Estimates for ideal, clean interfaces

{"formula": "cubic YPtSb(100)/tetragonal PdS(001)", "xc": "ML-estimated r²SCAN+rVV10", "ideal work of separation [J/m²]": 2.03}
{"formula": "tetragonal CuBS2(101)/monoclinic BiVO4(010)", "xc": "ML-estimated r²SCAN+rVV10", "ideal work of separation [J/m²]": 0.73}